Estimated by a model fitted to DFT

estimated r2SCAN+rVV10 gives titanium monoboride (101) on top of iridium oxide (110) an ideal work of separation (W_sep) of 5.6 J/m2.